Surrogate-model predictions for materials that may not exist (not simulated directly).

Q: What does ML-r2SCAN with HSE06 band edges give for Tm replacing Mg (TmMg) in rock-salt MgO (remark: further charges may be stable; 4f levels left out)?
A: The charge-state transition level (+/0) referenced to the VBM is 6.53 eV.

Task: estimate the ML-r2SCANh result for Nb2Mg28InAlO32 (Cmmm).
Answer: estimated band gap 1.71 eV

Task: estimate the ML-r2SCAN+rVV10 result for SrIn2Ta2O9 (No. 36).
Answer: shear modulus 76 GPa

Task: estimate the ML-HSE06+SOC result for the AlAsP (P content 43.75%)–Ge heterointerface grown on In0.625Al0.375As(001) (remark: this method failed a lab check).
Answer: band offset CBM(Ge) − CBM(AlAs0.5625P0.4375) -0.18 eV

Task: estimate the ML-DFT-r2SCAN result for a Mg2HgSe3(110) slab (No. 36).
Answer: ionization potential 6.34 eV

Q: What does ML-r2SCAN+rVV10 give for the (0001) surface of Ti2ZrS2 (R-3m)?
A: The surface formation energy is 1.41 J m⁻².

Task: estimate the ML-r2SCAN+rVV10 with HSE06 band edges result for ThCu2P2(0001) on top of Li3P(0001).
Answer: band offset VBM(ThCu2P2) − VBM(Li3P) 0.35 eV

Q: What does ML-r2SCAN+rVV10 give for W2S3Se (Pm) (at 300 K)?
A: The phonon thermal conductivity of the isotopically pure crystal is 72 W/(m K).

Task: estimate the ML-r2SCAN with HSE06 band edges result for BaSi6 on top of CdZnTe2(001) (remark: this method failed a lab check).
Answer: n-SBH 0.23 eV

Q: What does ML-DFT-r2SCAN give for a single Al ↔ W site swap in WPt9Al2 (No. 123) (charge: 0)?
A: The formation energy of a close antisite pair is -0.15 eV.

Task: estimate the ML-DFT-r2SCAN result for crystalline Zr3Tl on a-Al2O3, with 2 O/nm² at the interface (remark: a learned potential made the glass).
Answer: unrelaxed work of separation 3.05 J m⁻²

Task: estimate the ML-r2SCAN+rVV10 with HSE06 band edges result for CaMg2As2(10-11) on top of Co3O4(110).
Answer: band offset VBM(CaMg2As2) − VBM(Co3O4) 1.69 eV

Q: What does ML-r2SCAN+rVV10 give for orthorhombic BaTiO3(100)/AlInP2(100) [zincblende (110)] (remark: this method failed a lab check)?
A: The W_sep is 1.10 J m⁻².

Task: estimate the ML-r2SCAN+rVV10 result for an YAsO4(010) slab (No. 13).
Answer: ionization potential 8.10 eV

Task: estimate the ML-r2SCAN with HSE06 band edges result for YCo5 on AlAs(001) (remark: this method failed a lab check).
Answer: n-SBH 0.66 eV

Task: estimate the ML-r2SCAN+rVV10 result for the Y2S2O9 homobilayer (remark: this method failed a lab check).
Answer: work of separation W_sep 0.328 J m⁻²

Q: What does ML-r2SCAN with HSE06 band edges give for Ni2In3 on top of 3C-SiC(110) (remark: this method failed a lab check)?
A: The n-SBH is 0.71 eV.

Q: What does ML-DFT-r2SCAN give for amorphous Fe75Ge22Mg3 oxynitride with 30% N (remark: a learned potential made the glass)?
A: The zero-frequency dielectric constant is 14.4.

Q: What does ML-DFT-r2SCAN give for a neutral S vacancy in KNd(SO4)2 (P21/c) (S-rich)?
A: The formation enthalpy is 8.81 eV.

Q: What does ML-r2SCAN+rVV10 give for Ba2Sb2Te3 (No. 166)?
A: The E_f is -1.10 eV atom⁻¹.

Task: estimate the ML model of the study of adsorption in HSE06+D4 (starting from r2SCAN's structures) result for an AgBe2GaTe4(001) slab (No. 121).
Answer: ΔE_ads of O (HSE06-D4) 0.66 eV

Q: What does ML-r2SCAN on a learned potential's paths give for Hg interstitial migration in Er2Al3Hg3 (No. 166) (path: the easiest)?
A: The migration barrier Em is 0.28 eV.

Task: estimate the ML-DFT-r2SCAN result for In2CuSi3Pt6Au32 (No. 189).
Answer: intraband plasma frequency 4.90 eV

Q: What does an ML model of a learned potential give for amorphous SiO2-Ta2O5-Y2O3 (25.3 mol% Ta2O5 and 1.3 mol% Y2O3, balance SiO2)?
A: The density ρ is 4.15 g/cm3.

Task: estimate the ML-r2SCAN+rVV10 result for K4Ru2OBr10 (I4/mmm).
Answer: effective mass of a hole (m*h) 2.45 m₀

Task: estimate the ML model of a dielectric-dependent hybrid+SOC result for the K0.5Na0.5NbO3–NaTaO3 heterointerface grown on SrSnO3(001) (remark: this method failed a lab check).
Answer: band offset CBM(NaTaO3) − CBM(K0.5Na0.5NbO3) 0.86 eV

Task: estimate the ML-r2SCAN+rVV10 result for Ia-3 Tm2O3(110) on Fddd TiSi2(010) (remark: this method failed a lab check).
Answer: W_sep 1.55 J m⁻²

Task: estimate the ML-r2SCAN+rVV10 result for the (11-21) surface of SbF3 (P63mc).
Answer: surface formation energy 0.24 J m⁻²

Q: What does ML-DFT-r2SCAN give for Mg2CoSn2 (No. 11)?
A: The estimated band gap is 0.00 eV.

Q: What does ML-r2SCAN+rVV10 give for bilayer InBr3 (remark: this method failed a lab check)?
A: The work of separation W_sep is 0.176 J m⁻².

Q: What does ML-DFT-HSE06 give for Ag2SrGeS4 (No. 40)?
A: The high-frequency relative permittivity is 5.50.

Q: What does an ML model of an optimally tuned hybrid with spin-orbit coupling give for C4H2N5NaO (No. 14)?
A: The estimated band gap is 6.13 eV.